Learned estimates of DFT results for materials that may not exist

Within ML-r2SCAN meta-GGA, ScY2Rh3 (space group P1) is found to have a universal anisotropy of 0.23.
Within ML-r²SCAN+rVV10, Mn2Se2O (space group R-3m) is found to have a universal anisotropy of 4.
Ge8C3O2 (space group C2/m) was studied in ML-r2SCAN meta-GGA, where its universal anisotropy equals 0.9.
Within ML-r²SCAN+rVV10, C6H6AgLiN4 (space group P21/c) is found to have a universal anisotropy of 4.
LaCaSi2 (space group Pmc21) was studied in ML-r2SCAN meta-GGA, where its universal anisotropy equals 0.22.
LiCuInF6 (space group C2/c) was studied in ML-r2SCAN meta-GGA, where its universal anisotropy equals 0.6.
Ba2PbOsO6 (space group C2/m) was studied in ML-r2SCAN meta-GGA, where its universal anisotropy equals 2.2.
Within ML-r2SCAN meta-GGA, Sr6V2Zn5Fe (space group P21/c) is found to have a universal anisotropy of 0.6.
Sr4MgCu7Se4S4 (space group Amm2) was studied in ML-r²SCAN+rVV10, where its universal anisotropy equals 0.3.
Within ML-r2SCAN meta-GGA, Ba3Ga2Si2 (space group C2/m) is found to have a universal anisotropy of 0.6.
V4GeSe8 (space group R-3m) was studied in ML-r2SCAN meta-GGA, where its universal anisotropy equals 0.4.
SrY3Te4 (space group Cmmm) was studied in ML-r²SCAN+rVV10, where its universal anisotropy equals 4.
Within ML-r2SCAN meta-GGA, YZr3Ag6Ir2 (space group R3m) is found to have a universal anisotropy of 0.7.
Within ML-r2SCAN meta-GGA, SrAl4Au (space group Pmma) is found to have a universal anisotropy of 0.8.
Ni2Co2RhAuAl2 (space group P-4m2) was studied in ML-r2SCAN meta-GGA, where its universal anisotropy equals 1.9.
MgCd3O4 (space group Pmn21) was studied in ML-r²SCAN+rVV10, where its universal anisotropy equals 0.25.
MgNi3B2 (space group P6/mmm) was studied in ML-r2SCAN meta-GGA, where its universal anisotropy equals 0.24.
AlAg3Zn4 (space group P4/mmm) was studied in ML-r2SCAN meta-GGA, where its universal anisotropy equals 8.
(S4H4Nb2)(S6H2O2F4) (space group P-1) was studied in ML-r²SCAN+rVV10, where its universal anisotropy equals 3.
Within ML-r2SCAN meta-GGA, MgIr3 (space group Cm) is found to have a universal anisotropy of 0.3.
Within ML-r²SCAN+rVV10, IrPSeS3 (space group C2/m) is found to have a universal anisotropy of 8.
Within ML-r2SCAN meta-GGA, CaCd6Zn2 (space group P4/mmm) is found to have a universal anisotropy of 4.
Within ML-r2SCAN meta-GGA, Zr3Ni2TaGa3 (space group P-62m) is found to have a universal anisotropy of 0.5.
Within ML-r²SCAN+rVV10, Si8H6Cl2CdN4 (space group R3) is found to have a universal anisotropy of 3.
LaZn2Ni2GePd4 (space group C2/m) was studied in ML-r2SCAN meta-GGA, where its universal anisotropy equals 1.1.
Rh4Cu3Bi (space group I4/mmm) was studied in ML-r2SCAN meta-GGA, where its universal anisotropy equals 2.5.
BaCa2Th2InO9 (space group C2/m) was studied in ML-r2SCAN meta-GGA, where its universal anisotropy equals 0.26.
Al6Bi2As2PS4 (space group Cc) was studied in ML-r²SCAN+rVV10, where its universal anisotropy equals 1.8.
Within ML-r2SCAN meta-GGA, Ta4CS (space group C2/m) is found to have a universal anisotropy of 0.6.
Within ML-r2SCAN meta-GGA, Pd4NiAl3 (space group P4/mmm) is found to have a universal anisotropy of 2.7.
CaGa2As2 (space group R-3m) was studied in ML-r2SCAN meta-GGA, where its universal anisotropy equals 0.4.
C4H8N2S3 (space group P21) was studied in ML-r²SCAN+rVV10, where its universal anisotropy equals 1.7.